Crystal, Functional, Remark, Result
Zn0.0625Cd0.5625Mg0.375Te/Hg0.25Cd0.625Mg0.125Te heterojunction grown on CdSe(001), ML-HSE06 + spin-orbit coupling, this method failed a lab check, conduction band lineup (Hg0.25Cd0.625Mg0.125Te measured from Zn0.0625Cd0.5625Mg0.375Te) -0.58 eV
Al0.3125In0.6875As/InAs heterojunction grown on GaSb(001), ML-HSE06 + spin-orbit coupling, this method failed a lab check, conduction band lineup (InAs measured from In0.6875Al0.3125As) -0.39 eV
In0.6875Ga0.3125As/Al0.4375Ga0.5625Sb on MgS0.5Te0.5(110), ML-HSE06 + spin-orbit coupling, this method failed a lab check, conduction band lineup (Al0.4375Ga0.5625Sb measured from In0.6875Ga0.3125As) 1.24 eV
Hg0.0625Zn0.6875Cd0.25Se/Zn0.125Mg0.875S0.25Se0.75 heterojunction grown on In0.75Al0.25As(001), ML-HSE06 + spin-orbit coupling, this method failed a lab check, conduction band lineup (Zn0.125Mg0.875S0.25Se0.75 measured from Hg0.0625Zn0.6875Cd0.25Se) 0.85 eV
In0.25Al0.5Ga0.25As0.625Sb0.375/Ga0.75Al0.25Sb heterojunction grown on GaSb(001), ML-HSE06 + spin-orbit coupling, this method failed a lab check, conduction band lineup (Al0.25Ga0.75Sb measured from In0.25Al0.5Ga0.25As0.625Sb0.375) 0.33 eV
In0.1875Ga0.8125As0.4375Sb0.5625/In0.4375Al0.5625As on InP(001), ML-HSE06 + spin-orbit coupling, this method failed a lab check, conduction band lineup (In0.4375Al0.5625As measured from In0.1875Ga0.8125As0.4375Sb0.5625) 0.16 eV
InAs/In0.125Al0.875As0.6875Sb0.3125 on GaAs(001), ML-HSE06 + spin-orbit coupling, this method failed a lab check, conduction band lineup (In0.125Al0.875As0.6875Sb0.3125 measured from InAs) 0.74 eV
GaSb0.25As0.75/In0.0625Al0.5Ga0.4375As heterojunction grown on GaAs(110), ML-HSE06 + spin-orbit coupling, this method failed a lab check, conduction band lineup (In0.0625Al0.5Ga0.4375As measured from GaAs0.75Sb0.25) 0.26 eV
Zn0.8125Mg0.1875S0.3125Se0.6875/GaSb0.4375As0.5625 heterojunction grown on GaAs(001), ML-HSE06 + spin-orbit coupling, this method failed a lab check, conduction band lineup (GaAs0.5625Sb0.4375 measured from Zn0.8125Mg0.1875S0.3125Se0.6875) 0.01 eV
ZnS0.25Se0.75/Zn0.5625Cd0.4375S0.8125Te0.1875 on GaAs(001), ML-HSE06 + spin-orbit coupling, this method failed a lab check, conduction band lineup (Zn0.5625Cd0.4375S0.8125Te0.1875 measured from ZnS0.25Se0.75) -0.39 eV
GaSb0.6875As0.3125/In0.9375Ga0.0625As0.3125P0.6875 heterojunction grown on GaAs(110), ML-HSE06 + spin-orbit coupling, this method failed a lab check, conduction band lineup (In0.9375Ga0.0625As0.3125P0.6875 measured from GaAs0.3125Sb0.6875) -0.22 eV
In0.6875Al0.3125P/In0.375Ga0.625As on In0.1875Ga0.8125As(001), ML-HSE06 + spin-orbit coupling, this method failed a lab check, conduction band lineup (In0.375Ga0.625As measured from In0.6875Al0.3125P) -0.67 eV